Machine-learning estimates, not calculations

4H-carborundum, Se_C–Sb_Si pair by ML-HSE06 -> binding energy (positive if they attract) (Sb_Si(+1) + Se_C(+1) → Sb_Si–Se_C(+2)) -0.56 eV
ferroelectric orthorhombic hafnium dioxide, Fe_Hf–F_O pair by ML-estimated HSE06 (remark: shallow levels aren't counted) -> transition level above valence band (+2/+1) 0.65 eV